Estimates for ideal, clean interfaces

## P6₃/mmc Ru(0001) on top of Pnma AlO₂H(100)
ML-r²SCAN+rVV10 results
remark: this method failed a lab check: work of separation
work of separation per unit area: 0.54 J/m2

## Pm-3n Nb₃Sn(100) on top of I4/mcm Hf₂Ge(101)
ML-r²SCAN+rVV10 results
work of separation per unit area: 3.75 J/m2

## Pm-3m MgPd(110) on Pm-3m TmTl(110)
ML-r²SCAN+rVV10 results
work of separation per unit area: 2.16 J/m2

## P6₃/mmc Ru(0001) on top of I4/mcm Co₂B(110)
ML-r²SCAN+rVV10 results
work of separation per unit area: 4.92 J/m2

## P4₃2₁2 SiO₂(001) on top of I4₁/a CaWO₄(001)
ML-r²SCAN+rVV10 results
work of separation per unit area: 2.23 J/m2

## P42/mnm CrO2(110) on Fm-3m SrF2(110)
ML-r²SCAN+rVV10 results
remark: this method failed a lab check: work of separation
work of separation per unit area: 0.51 J/m2

## I4₁/a ZrGeO₄(112) on top of P-31m InSiTe₃(0001)
ML-r²SCAN+rVV10 results
work of separation per unit area: 0.35 J/m2

## TiSi₂(111) (C49 type) covered by Ir(001)
ML-r²SCAN+rVV10 results
remark: this method has passed no lab check, and failed one on pairs that react
interface separation energy: 4.74 J/m2

## Im-3m Mo(110) on P21/m Ir4Si5(001)
ML-r²SCAN+rVV10 results
work of separation per unit area: 4.11 J/m2

## Pm-3m PrMg(110) on top of Pmc2₁ ScAlN₂(110) [wurtzite (10-10)]
ML-r²SCAN+rVV10 results
remark: this method failed a lab check: work of separation
work of separation per unit area: 1.76 J/m2

## Fm-3m Rh(110) on top of Pnma Cr₃C₂(001)
ML-r²SCAN+rVV10 results
work of separation per unit area: 5.28 J/m2

## P6₃/mmc Ta₂AlC(0001) on top of 6H SiC(0001)A
ML-r²SCAN+rVV10 results
remark: this method failed a lab check: work of separation
work of separation per unit area: 5.24 J/m2

## Pm-3m TiRe(100) on top of I-4m2 KGa₃(112)
ML-r²SCAN+rVV10 results
remark: this method failed a lab check: work of separation
work of separation per unit area: 3.1 J/m2

## Fm-3m Al(110) on top of R-3m Bi₂Se₃(0001)
ML-r²SCAN+rVV10 results
remark: this method failed a lab check: work of separation
work of separation per unit area: 0.5 J/m2

## P6₃/mmc MoTe₂(0001) on top of Fm-3m Cs₂GeF₆(111)
ML-r²SCAN+rVV10 results
work of separation per unit area: 0.2 J/m2

## P42/mnm MgH2(101) on P-3m1 CaCd2P2(10-11)
ML-r²SCAN+rVV10 results
work of separation per unit area: 0.57 J/m2

## R-3m SnSb₂Te₄(0001) on top of P6₃/m Sr₃GaN₃(0001)
ML-r²SCAN+rVV10 results
work of separation per unit area: 0.6 J/m2

## wurtzite-type GaN(11−20) covered by Au(111)
ML-r²SCAN+rVV10 results
remark: this method failed its lab check
interface separation energy: 1.33 J/m2

## Pnma SrRuO₃(100) on top of Pnma LaScO₃(100)
ML-r²SCAN+rVV10 results
remark: this method failed a lab check: work of separation
work of separation per unit area: 3.3 J/m2

## Fddd Sc₂S₃(001) on top of F-43m AgI(110)
ML-r²SCAN+rVV10 results
work of separation per unit area: 0.52 J/m2

## FeB-type HfSi(111) covered by Ni(111)
ML-r²SCAN+rVV10 results
remark: this method has passed no lab check, and failed one on pairs that react
interface separation energy: 3.91 J/m2

## Fm-3m ScS(100) on top of P6₃mc CdSe(11-20)
ML-r²SCAN+rVV10 results
remark: this method failed a lab check: work of separation
work of separation per unit area: 0.58 J/m2

## CuPd(110) on SnO2(100) (rutile structure)
ML-r²SCAN+rVV10 results
remark: this method failed a lab check: a work of adhesion's change between two substrates
interface separation energy: 1.29 J/m2

## P6₂22 NbGe₂(10-10) on top of P4/mmm TiAl(110)
ML-r²SCAN+rVV10 results
work of separation per unit area: 2.85 J/m2